A fitted model's guesses for possibly hypothetical materials (not first-principles results)

Compound, Symmetry, Case, Theory, Remark, Result
As1 Cd1 Ga1 O1, P6_3mc, -, ML-r2SCAN, -, hole mass 0.5 m0
"ZnxCd1−xSe (x = 0.6875)/InxAl1−xP (x = 0.8125) heterojunction, pseudomorphic on InP(110)", -, -, ML-HSE06+SOC, this method failed a lab check, CBO (In0.8125Al0.1875P relative to Zn0.6875Cd0.3125Se) 0.2 eV
amorphous Al74Sr14Si12 oxide, -, -, ML-r2SCAN, a learned potential made the glass, formation energy E_f -3.2 eV/atom
potassium calcium niobate (KCa2Nb3O10), P2_1/c, -, ML-r2SCAN, -, electron band mass 0.6 m0
Lu2IrIn, P4/mmm, (112) surface, ML-r²SCAN+rVV10, -, electron work function 3.5 eV
fcc platinum, -, isolated Sc solute atom, ML-r2SCAN, -, dissolution energy from the elemental solute -4.4 eV
TiSe/6H-SiC(0001) contact, -, -, ML-r²SCAN with HSE06 band edges, this method failed a lab check, Schottky barrier height for electrons 0.5 eV
Nb3 O6 Y1, P6_3/mcm, -, ML-r2SCAN, -, electron band mass 1.6 m0
In1 Rh4 Ti1 Zn2, P4/mmm, -, ML-r2SCAN, -, bulk modulus K 198 GPa
hexagonal Na3Sb(0001)/trigonal Ge2Sb2Te5(0001) junction, -, -, ML-r²SCAN+rVV10 with HSE06 band edges, -, VBO (Na3Sb relative to Ge2Sb2Te5) 0.4 eV
Hf1 Ir1, Pmma, (001) surface, ML-r2SCAN, -, surface energy per unit area 1.9 J/m2
Ba5 O11 Ta2, C2/c, -, ML-HSE06, -, ε_∞ 3.7
"Al0.0625Ga0.9375As0.5625Sb0.4375/Hg0.125Zn0.375Cd0.5Se0.5625Te0.4375 heterojunction, pseudomorphic on GaSb(001)", -, -, ML-HSE06+SOC, this method failed a lab check, CBO (Hg0.125Zn0.375Cd0.5Se0.5625Te0.4375 relative to Al0.0625Ga0.9375As0.5625Sb0.4375) 0.0 eV
Ag1 O6 Pb2 Re1, P2_1/c, -, ML-r²SCAN+rVV10, -, predicted band gap 1.5 eV
Cu1 O8 S2 Zn1, P2_1/c, -, ML-r²SCAN+U, -, electron band mass 17 m0
indium (In), C2/c, (110) surface, ML-r2SCAN, -, surface energy per unit area 0.4 J/m2
Mg21 O20, Pmmm, -, ML-r2SCAN, -, G-modulus 101 GPa
1L WSi2N4/NiTe2 interface, -, -, ML-r²SCAN+rVV10 with HSE06 band edges, this method failed a lab check, Schottky barrier height for electrons 1.6 eV
Ta2Pd3Se8, Pbam, -, ML-r2SCAN, without LO-TO splitting, highest Γ-point phonon frequency 277 cm⁻¹
amorphous Al87Si13 oxynitride with 29% N, -, -, ML-r²SCAN+rVV10, a learned potential made the glass, ΔE_f -2.6 eV/atom
Ag4 La1 Sc3, P4/mmm, -, ML-r²SCAN+rVV10, -, E_f -0.2 eV/atom
amorphous La24Te37S39, -, -, ML-r²SCAN with HSE06's shift, a learned potential made the glass; this method failed a lab check, predicted Tauc-plot optical bandgap 1.3 eV
ZrCu5/GaN(10-10) contact, -, -, ML-r²SCAN with HSE06 band edges, this method failed a lab check, Schottky barrier height for electrons 0.7 eV
amorphous Ni43Fe35P22 alloy, -, -, ML-r2SCAN, a learned potential made the glass; the modulus is about 15% above a fully relaxed glass's, elastic modulus 131 GPa
film of AgMg(110) on YOF(0001), -, -, ML-r²SCAN+rVV10 with HSE06 band edges, -, Schottky barrier height for electrons 2.0 eV
a-B0.55Si0.25Al0.2O0.99N0.42, -, -, ML-r²SCAN with HSE06's shift, a learned potential made the glass; this method failed a lab check, predicted Tauc-plot optical bandgap 5.4 eV
Ag1 Au2 Pt1, P4/mmm, -, ML-r2SCAN, -, G-modulus 37 GPa
Ga2 Pt1 Sc6, Immm, -, ML-r2SCAN, -, G-modulus 42 GPa
Au3 Nb1 Se1 Te3, R3m, -, ML-r²SCAN+rVV10, -, predicted band gap 0.9 eV
4H-CdBr2(0001) [4H polytype]/cubic CdTe(111)B junction, -, -, ML-r²SCAN+rVV10 with HSE06 band edges, -, VBO (CdBr2 relative to CdTe) -3.0 eV
a-SiO2-La2O3-CaO-TiO2 (molar ratio 68.7:20.5:7.2:3.6), -, -, ML-r²SCAN+rVV10, a learned potential made the glass, ΔE_f -3.3 eV/atom
a-Sb54Se34Ge12, -, -, ML-r²SCAN with HSE06's shift, a learned potential made the glass; this method failed a lab check, predicted Tauc-plot optical bandgap 0.4 eV